Estimated by a model fitted to DFT

At the ML-HSE06 level, the Se_O-H_i complex in bixbyite In2O3 (Ia-3) (remark: shallow levels aren't counted) shows a location of ε(+7/+5) above the valence band edge of 0.22 eV.

According to surrogate HSE06, a complex of strontium at a boron site and zinc replacing a boron atom in cubic BAs (remark: shallow levels aren't counted) has an energy of the +1/0 transition above the valence band top of 0.08 eV.

At the ML-predicted HSE06 level, the first-neighbour pair formed by Nb on the Ga sublattice and Si on the Ga sublattice in beta-Ga2O3 (C2/m) (remark: shallow levels aren't counted) shows a E(+3/+2) − E_VBM of 2.57 eV.

At the ML-HSE06 level, the V_Al-Cr_i complex in theta-Al2O3 (C2/m) (remark: shallow levels aren't counted) shows a 0/-1 level, VBM-referenced of 2.5 eV.

At the ML-HSE06 level, gallium at a molybdenum site next to a Hf_Mo substitution in molybdenite (MoS2) (P63/mmc) (remark: shallow levels aren't counted) shows a transition level above valence band (-1/-2) of 0.51 eV.

At the estimated HSE06 level, the Se_P-Ta_Ga pair in 3C-GaP (remark: shallow levels aren't counted) shows a ε(+1/0) − E_V of 1.8 eV.

According to ML-estimated HSE06, a complex of a Co interstitial and a Li interstitial in ZnTe (F-43m) (remark: shallow levels aren't counted) has an energy of the +2/+1 transition above the valence band top of 1.71 eV.

According to ML-predicted HSE06, Ge on the Si site next to interstitial Cr in β-Si3N4 (remark: shallow levels aren't counted) has a position of the +3/+2 level above the VBM of 0.13 eV.